{"compound": "tetragonal CuBSe₂(101) contacted by hexagonal Mo₂GaC(0001)", "method": "ML-r2SCAN+rVV10 with HSE06 band edges", "remark": "this method failed a lab check", "electron barrier [eV]": 1.53}
{"compound": "Cd on GaN(10-10)", "method": "ML-r²SCAN", "interface energy [J/m²]": 1.35}